Estimated by a model fitted to DFT

## hexagonal Zr₃Al₃C₅(0001) on tetragonal CuInSe₂(101)
estimated r2SCAN+rVV10 results
remark: this method failed a lab check: work of separation
separation work: 1.8 J m⁻²

## CsCl-type TiTc(111) on body-centered cubic Mo(100)
estimated r2SCAN+rVV10 results
separation work: 5.65 J m⁻²

## trigonal TiTe₂(0001) on cubic RhSi(110)
estimated r2SCAN+rVV10 results
separation work: 0.67 J m⁻²

## Pm-3m CoGa(110) on Fd-3m Ge(100)
estimated r2SCAN+rVV10 results
remark: this method failed a lab check: work of separation
separation work: 2.48 J m⁻²

## hexagonal Zr(101̄1) on rhombohedral NiS(101̄1)
estimated r2SCAN+rVV10 results
separation work: 4.14 J m⁻²

## cubic Nb₃Pt(111) on L12 Ni₃Si(111)
estimated r2SCAN+rVV10 results
separation work: 4.16 J m⁻²

## orthorhombic CsPbBr₃(010) on orthorhombic Au₂O₃(110)
estimated r2SCAN+rVV10 results
separation work: 1.25 J m⁻²

## Pnma LaRhO3(110) on Fm-3m Li2O(111)
estimated r2SCAN+rVV10 results
separation work: 1.07 J m⁻²

## Pm-3m TmAu(110) on Fd-3m TiW(100) [bcc (100)]
estimated r2SCAN+rVV10 results
separation work: 2.91 J m⁻²

## C49 HfGe₂(001) on hexagonal Zr(101̄1)
estimated r2SCAN+rVV10 results
separation work: 3.8 J m⁻²

## Im-3m Nb(110) on Imma Ca3GeO(121)
estimated r2SCAN+rVV10 results
remark: this method failed a lab check: work of separation
separation work: 1.07 J m⁻²

## Ce(001) on HfSi2(101) (C49 structure)
estimated r2SCAN+rVV10 results
remark: this method has passed no lab check, and failed one on pairs that react
ideal work of separation (W_sep): 2.92 J m⁻²

## L12-ordered CuAu₃(111) on orthorhombic Pd₂B(101)
estimated r2SCAN+rVV10 results
separation work: 2.72 J m⁻²

## Cmcm ScGe2(001) on P-3m1 Ta2C(10-10)
estimated r2SCAN+rVV10 results
separation work: 3.99 J m⁻²

## P-6m2 WC(10-10) on P42/n Nb3Si(100)
estimated r2SCAN+rVV10 results
separation work: 4.27 J m⁻²

## body-centered cubic Mo(110) on B32 LiGa(110)
estimated r2SCAN+rVV10 results
separation work: 3.46 J m⁻²

## Ce(001) on V2C(111) (ζ-Fe2N structure)
estimated r2SCAN+rVV10 results
remark: this method has passed no lab check, and failed one on pairs that react
ideal work of separation (W_sep): 3.2 J m⁻²

## body-centered cubic K(110) on hexagonal Cd(101̄1)
estimated r2SCAN+rVV10 results
separation work: 0.81 J m⁻²

## cubic CsCl(100) on skutterudite IrAs₃(100)
estimated r2SCAN+rVV10 results
separation work: 0.33 J m⁻²

## orthorhombic CrB(111) on inverse perovskite Ti₃InN(100)
estimated r2SCAN+rVV10 results
separation work: 4 J m⁻²

## rhombohedral B₆As(011̄2) on cubic ZrO₂(111)
estimated r2SCAN+rVV10 results
separation work: 1.82 J m⁻²

## cubic SrPd₂(111) on cubic Ca(110)
estimated r2SCAN+rVV10 results
separation work: 1.81 J m⁻²

## D019 Ti₃Al(101̄0) on fcc Cu(110)
estimated r2SCAN+rVV10 results
separation work: 3.45 J m⁻²

## TaN(101̄0) (P6̄2m) on cubic FeRh(100)
estimated r2SCAN+rVV10 results
separation work: 4.84 J m⁻²

## monoclinic Sr₂Ru₃O₁₀(100) on hexagonal Nb₄AlC₃(0001)
estimated r2SCAN+rVV10 results
separation work: 3.79 J m⁻²

## F-43m GaSb(111)B on P63/mmc WSe2(0001)
estimated r2SCAN+rVV10 results
separation work: 0.28 J m⁻²

## tetragonal FePt(001) on bct In(110)
estimated r2SCAN+rVV10 results
separation work: 2.93 J m⁻²

## hexagonal Co(101̄1) on rhombohedral Ga₂O₃(0001)
estimated r2SCAN+rVV10 results
remark: this method failed a lab check: work of separation
separation work: 1.68 J m⁻²

## Fm-3m Cu(100) on Cmcm Sr3Sn2O7(100)
estimated r2SCAN+rVV10 results
remark: this method failed a lab check: work of separation
separation work: 0.94 J m⁻²

## hexagonal PtSb(101̄0) on rhombohedral LaAlO₃(011̄2)
estimated r2SCAN+rVV10 results
remark: this method failed a lab check: work of separation
separation work: 1.02 J m⁻²

## tetragonal CuMnAs(001) on face-centered cubic Pt(111)
estimated r2SCAN+rVV10 results
separation work: 4.29 J m⁻²

## tetragonal YSi₂(103) on tetragonal BiOCl(001)
estimated r2SCAN+rVV10 results
remark: this method failed a lab check: work of separation
separation work: 0.36 J m⁻²